Machine-learned estimates follow: all values approximate what the named method would give, and none is a calculation or measurement. Some random noise has been added.

For reference, the ML-DFT-r2SCAN segregation energy per dopant atom for Sb on the Ge sublattice at the interface of YSi (CrB type) on Ge (001) (remark: an idealized interface) is -1.5 eV.
Note on an interface between Ca<sub>5</sub>Ge<sub>3</sub> and SiGe (001) containing interstitial B (remark: an idealized interface): dopant segregation energy (best interface site relative to the semiconductor interior, negative if the interface is preferred) with ML-DFT-r2SCAN is -3.4 eV.
Within the ML-DFT-r2SCAN approximation, the solute segregation energy (energy with the dopant at its preferred interface site less that with it in the semiconductor) for the Hf<sub>4</sub>CuSi<sub>4</sub>/Si (110) heterointerface hosting interstitial Pd (remark: an idealized interface) takes the value -2.53 eV.
In ML-DFT-r2SCAN, the bulk-to-interface transfer energy (dopant energy at the best interface site minus that in the semiconductor) associated with S at a site normally held by Si at the plane of contact between Sc<sub>0.6</sub>La<sub>0.4</sub>O<sub>1.5</sub> and Si (001) (remark: an idealized interface; a learned potential made the glass) is -1.7 eV.
Density functional theory with ML-DFT-r2SCAN puts the bulk-to-interface segregation energy for Te occupying one Si site at the PtZn/Si (001) interface (remark: an idealized interface) at -1.7 eV.
ML-DFT-r2SCAN | the P_Si substitutional defect placed at the Pd<sub>2</sub>B-on-Si (001) interface (remark: an idealized interface) | bulk-to-interface transfer energy (dopant energy at the best interface site minus that in the semiconductor) | -0.66 eV
Next is In occupying one Si site sitting between the TiPt<sub>8</sub> film and the Si (110) surface (remark: an idealized interface), where ML-DFT-r2SCAN puts the interface segregation energy (referenced to the dopant inside the semiconductor, negative if the best interface site attracts it) at -1.2 eV.
Modelling an interface between Cd and Si (111) containing Zn at a site normally held by Si (remark: an idealized interface) with ML-DFT-r2SCAN, one finds that the interface segregation energy is -0.76 eV.
For the interfacial segregation energy (energy at the preferred interface site, taking the semiconductor interior as zero) of interstitial Au at the Ge (001) face beneath a layer of YSi (remark: an idealized interface), ML-DFT-r2SCAN yields about -2.6 eV.
[ML-DFT-r2SCAN] The segregation energy (dopant energy at the best interface site minus that inside the semiconductor) for substitutional Ga sitting between the ZrNi<sub>2</sub>Ga (relaxed from COD 1522464) film and the Ge (110) surface (remark: an idealized interface) is -0.7 eV.
This section concerns an interface between V<sub>3</sub>Ge and SiGe (110) containing one Pd atom in an interstitial position (remark: an idealized interface), whose segregation energy per atom (most stable interface position minus a position inside the semiconductor) in ML-DFT-r2SCAN is -1.41 eV.
The segregation energy obtained with ML-DFT-r2SCAN for interstitial N in the interfacial region of Er<sub>3</sub>Si<sub>5</sub> (AlB2 type with ordered vacancies)/Si (110) (remark: an idealized interface) is about -2.3 eV.
The value we adopt for the ML-DFT-r2SCAN dopant segregation energy (best interface site relative to the semiconductor interior, negative if the interface is preferred) of one Li atom in an interstitial position placed at the ZrGe (FeB type)-on-Si (001) interface (remark: an idealized interface) is -1.2 eV.
Note that the ML-DFT-r2SCAN segregation energy (minimum dopant energy over interface sites minus its energy within the semiconductor) for the Pt (fcc)/SiGe (110) heterointerface hosting interstitial Pd (remark: an idealized interface) is -1.6 eV.
Result for an interstitial Mn atom at the interface between PdSi (MnP type) and Si (110) (remark: an idealized interface), ML-DFT-r2SCAN level, segregation energy: -1.1 eV.
The segregation energy (energy change on moving the dopant from inside the semiconductor to its most stable interface site) obtained with ML-DFT-r2SCAN for interstitial Li at an interface site in the Sc<sub>2</sub>Pt/Si (111) stack (remark: an idealized interface) is -0.20 eV.
For the segregation energy per dopant atom for a single F interstitial at the interface of EuSi<sub>2</sub> on Ge (110) (remark: an idealized interface), the ML-DFT-r2SCAN value is about -3.3 eV.
Our ML-DFT-r2SCAN estimate of the bulk-to-interface transfer energy (dopant energy at the best interface site minus that in the semiconductor) for one Ti atom in an interstitial position at the buried interface of NiAl-covered Si (110) (remark: an idealized interface) is -1.2 eV.
